Estimates, from a fitted model

For each compound: ML-estimated formation enthalpy [eV/atom]; ML-estimated characteristic Debye temperature [K]; ML-estimated thermal conductivity [W/(m K)]; ML-estimated average volume per atom [Å^3]
manganese nickel oxide Mn23Ni54O23 is -0.78, 371, 22.9, 11.1
SrGdNi4 is -0.27, 269, 16.0, 16.5
scandium nickel oxide Sc2NiO4 is -3.12, 555, 6.5, 11.3
NaH3F4 is -2.04, 306, 2.72, 11.0
CaFeSiO4F is -2.93, 573, 4.58, 11.5
ClNd3O4 is -3.62, 333, 3.11, 17.4
Cu-Li compound Cu2Li is -0.06, 305, 121, 13.1
ScSbSBr4 is -1.28, 153, 0.68, 30
Ca-Ru compound Ca3Ru2 is -0.03, 240, 7.5, 25
dysprosium disulfide is -1.96, 312, 2.52, 19.8
copper nickel oxide Cu1.76Ni0.24O is -0.66, 204, 3.63, 12.4
As2BaO6 is -2.03, 413, 4.90, 13.8
La2BF9 is -4.07, 330, 2.33, 13.5
Re0.5Te0.5Ag2Cl6 is -0.67, 139, 0.380, 25
holmium nitride HoN2 is -1.14, 424, 11.7, 11.7
SiAg is 0.09, 306, 23.0, 17.5
FSSc is -3.09, 443, 5.6, 17.3
potassium zinc chloride KZnCl3 is -1.82, 200, 0.89, 26
titanyl nitrate is -1.10, 352, 2.19, 12.2
Rb2TeO4 is -1.64, 224, 1.53, 19.5
tantalum sulfide Ta2S5 is -1.01, 236, 2.99, 20
cobalt nickel chloride Co2NiCl8 is -0.93, 223, 1.52, 22
potassium zinc cobalt fluoride K3Zn3CoF12 is -2.76, 369, 1.91, 13.9
barium chloride Ba3Cl5 is -2.92, 207, 4.30, 31
Si0.96Ge0.04O2 is -3.10, 571, 4.91, 12.9
Er4AgRu4PO16 is -2.41, 408, 2.45, 11.8
Tb-Ce compound Tb2Ce is -0.05, 142, 7.1, 33
CoBi is 0.10, 244, 15.9, 18.6
In-Rh compound In14Rh3 is -0.27, 199, 19.0, 23
Ba3Sr2SiZn3Ge3 is -0.52, 239, 1.11, 29
Ni-Ho-Ga compound Ni2HoGa (Fm-3m, #225) is -0.56, 287, 19.5, 15.7
lanthanum telluride La2Te5 is -1.31, 195, 18.7, 32